ML estimates for materials that may not exist (not calculations)

1. orthorhombic Li2MgAl5 (space group Pmmm): ML-r²SCAN elastic modulus 99 GPa
2. monoclinic Ca2YbNbO6 (space group P2_1/c), at 300 K: ML-r²SCAN median heat-carrier speed 3.14 km/s